Properties predicted by machine learning for known or invented materials (not simulated directly):

Hf6AlGe (P42/n), (210) surface / ML-DFT (r2SCAN) / γ_surf: 2.01 J m⁻²